| Formula | Symmetry | Case | Theory | Remark | Result |
|---|---|---|---|---|---|
| Hf7Al intermetallic | No. 187 | (10-10) facet | ML-r²SCAN | - | surface energy σ 1.98 J/m^2 |
| Ti6TlO4C4 | No. 11 | - | ML-r²SCAN | - | compression modulus 88 GPa |
| Ta2N (11-2-1) [P-31m]/KYS2 (10-14) [R-3m] stack, coincidence cell 2 | - | - | ML-r²SCAN+rVV10 with HSE06 band edges | this method failed a lab check | n-type Schottky barrier 0.42 eV |
| rhodium | No. 225 | dilute limit of As doping | ML-r²SCAN | - | solution energy relative to the elemental solute -0.21 eV |